Estimates for ideal, clean interfaces

## rhombohedral CdCN₂(112̄0) on a cubic CsPbCl₃(110) substrate
ML-predicted r²SCAN+rVV10 results
work of separation per unit area: 0.4 J/m²

## trigonal Pr₂O₃(011̄1) on a tetragonal Bi₂O₂Te(101) substrate
ML-predicted r²SCAN+rVV10 results
work of separation per unit area: 1.1 J/m²

## orthorhombic AgCuS(001) on a hexagonal ZnS(0001)A [4H polytype] substrate
ML-predicted r²SCAN+rVV10 results
work of separation per unit area: 1.8 J/m²

## F-43m BeTe(111)B on P-3m1 MgBr2(0001)
ML-predicted r²SCAN+rVV10 results
work of separation per unit area: 0.2 J/m²

## CuZn(110) coating on corundum-type In₂O₃(011̄2)
ML-predicted r²SCAN+rVV10 results
remark: this method failed a lab check: a work of adhesion's change between two substrates
interface separation energy: 1.6 J/m²

## hcp Lu(0001) on a hexagonal NbN(101̄2) substrate
ML-predicted r²SCAN+rVV10 results
work of separation per unit area: 4.6 J/m²

## P63/mmc C(0001) on I4/mcm Ta2Si(211)
ML-predicted r²SCAN+rVV10 results
work of separation per unit area: 0.5 J/m²

## Sc(0001) coating on Al-terminated Ti₂AlN(0001)
ML-predicted r²SCAN+rVV10 results
remark: this method has passed no lab check, and failed one on pairs that react
interface separation energy: 3 J/m²

## cubic Co₂MnSi(110) on a tetragonal BaTe₃(001) substrate
ML-predicted r²SCAN+rVV10 results
remark: this method failed a lab check: work of separation
work of separation per unit area: 1.5 J/m²

## cubic YNiBi(100) on a cubic ScAuSn(100) substrate
ML-predicted r²SCAN+rVV10 results
work of separation per unit area: 3 J/m²

## tetragonal Zr₃Te(110) on a WC-type MoP(0001) substrate
ML-predicted r²SCAN+rVV10 results
work of separation per unit area: 4.9 J/m²

## cubic V₃Sn(110) on a cubic MgTe₂(100) substrate
ML-predicted r²SCAN+rVV10 results
remark: this method failed a lab check: work of separation
work of separation per unit area: 3.1 J/m²

## monoclinic ScTaO₄(010) on an orthorhombic AlGaN₂(010) [wurtzite (10-10)] substrate
ML-predicted r²SCAN+rVV10 results
work of separation per unit area: 2 J/m²

## hexagonal Si₃N₄(101̄0) on a cubic AgSbF₆(110) substrate
ML-predicted r²SCAN+rVV10 results
work of separation per unit area: 1.9 J/m²

## tetragonal Mn₂Au(001) on a rhombohedral Y₆WO₁₂(011̄2) substrate
ML-predicted r²SCAN+rVV10 results
remark: this method failed a lab check: work of separation
work of separation per unit area: 1.5 J/m²

## B2 VTc(111) on a rhombohedral GeSb₂Te₄(0001) substrate
ML-predicted r²SCAN+rVV10 results
remark: this method failed a lab check: work of separation
work of separation per unit area: 2.5 J/m²